Output of a DFT surrogate for known or invented materials.

Calculations on ZnTe(110) [F-43m] grown on BN(0001) [P6_3/mmc] with ML-r²SCAN+rVV10 with HSE06 band edges yield a valence-band offset (ZnTe minus BN) of 1.37 eV.